| Crystal | Symmetry | Case | Method | Remark | Result |
|---|---|---|---|---|---|
| Bi2O2S (bismuth oxysulphide) | I4/mmm | (101) slab | ML-DFT-r2SCAN | - | VBM depth below vacuum 4.68 eV |
| Ca2AlVO6 | P21/c | - | ML-r²SCAN+U | - | electron effective mass 1.99 m₀ |
| junction between InGaP (18.75% In) and InGaAs (12.5% In), strained to InP (110) | - | - | ML-HSE06 + spin-orbit coupling | this method failed a lab check | valence-band offset (first layer minus the second layer) -0.27 eV |
| 1L ZrS3 supported on Pd (111) | - | - | ML-r²SCAN+rVV10 with HSE06 band edges | this method failed a lab check | n-type barrier height 0.43 eV |
| WGeF6 | Fm-3m | - | ML-r²SCAN+U | - | electron effective mass 11.8 m₀ |
| CaRhGe2 (105) | Immm | - | ML-DFT-r2SCAN | - | surface energy γ 1.01 J/m2 |
| Y3CuGeS7 | P6_3 | substitutional Zr impurity at the Y site | ML-DFT-HSE06 | further charges may be stable | (+/0) thermodynamic transition level above the valence band edge 2.05 eV |
| amorphous Ge15Si7S67Se11 | - | - | ML-r²SCAN+D3 | a learned potential made the glass | formation energy per atom -0.21 eV/atom |
| Al3GeSe2 | P31m | - | ML-DFT-r2SCAN | - | bulk modulus 28.5 GPa |
| Sr2ZnMoO6 | I4/m | interstitial H | ML-r²SCAN with HSE06 band edges | further charges may be stable | (+/0) thermodynamic transition level above the valence band edge 3.11 eV |
| TlCuFeCl5 | P1 | - | ML-r²SCAN+U+rVV10 | - | estimated energy gap 0.94 eV |
| Mg3GeO5 | R-3m | neutral missing Mg atom, Mg-rich conditions | ML-DFT-r2SCAN | - | E_form 8.49 eV |
| amorphous Bi0.76Al0.24O1.5 | - | - | ML-r²SCAN+rVV10 | a learned potential made the glass | density 7.56 g cm⁻³ |
| amorphous Ta55Sc28Zr17 oxide | - | - | ML-r²SCAN+rVV10 | a learned potential made the glass | formation energy per atom -3.34 eV/atom |
| Zr (zirconium) | P6/mmm | dilute solid solution of vanadium | ML-DFT-r2SCAN | - | ΔH_sol (elemental solute reference) 0.61 eV |
| β-Al1.25In0.25Ga0.5O3/β-Al0.25Ga1.75O3 on β-Al0.75Ga1.25O3(−201) | - | - | an ML model of a dielectric-dependent hybrid + spin-orbit coupling | this method failed a lab check | conduction-band offset (second layer minus the first layer) -0.57 eV |